Machine-learning estimates

InMo4Se8 [F-43m], (100) face, from the bulk band edges by ML-r2SCAN => ionisation energy 5.15 eV
SrGa2S4 [P2_1/c], S(Ga) center by ML-HSE06 (remark: further charges may be stable) => ε(0/+1) − E_v 1.15 eV
MgZn4Sn [P-6m2] by ML-r2SCAN => estimated E_gap 0.00 eV
Ba10TiN8 [Pbcn], at 300 K by ML-r2SCAN => κ_L (isotopically pure) 0.89 W m-1 K-1
SrPdGa2 [Cmcm], (100) face by ML-r2SCAN => surface energy 1.03 J/m²
film of crystalline Hf3ScN4 on a-HfO2 by ML-r2SCAN (remark: a learned potential made the glass; this method failed a lab check) => effective metal work function 3.36 eV
film of W3Zr on a-ZrO2 by ML-r2SCAN (remark: a learned potential made the glass; this method failed a lab check) => effective metal work function 3.83 eV
a-Ti0.6Ca0.4O1.6/indium phosphide insulator-semiconductor interface by ML-r2SCAN with hybrid band edges (remark: a learned potential made the glass; this method failed a lab check) => ΔE_c (Ti0.6Ca0.4O1.6 minus InP) 1.95 eV
RuO2 [I4/m], (121) surface by ML-r2SCAN => surface energy 0.99 J/m²
platinum containing dissolved oxygen at 550 kelvin by ML-r2SCAN => Gibbs free energy of grain boundary segregation -0.53 eV
Sr4P2O(001) [I4/mmm]/CaZn2As2(0001) [P-3m1] interface by ML-r2SCAN+rVV10 (remark: this method failed a lab check) => work of separation per unit area 0.92 J/m²
Ru6InBi [Pm-3] by ML-r2SCAN => modulus of rigidity (G) 74 GPa
La3Cu2Ni7Pt13 [P-3m1] by ML-r2SCAN => estimated E_gap 0.00 eV
InPO4 [P2/c] by ML-r2SCAN+rVV10, averaged at 300 K => avg. m_h* 3.3 m₀
Ca3B2N4 [Immm] by ML-HSE06 => high-frequency dielectric constant 3.98
β-BeO, Zn(O) center by ML-HSE06 (remark: further charges may be stable) => ε(0/+1) − E_v 4.69 eV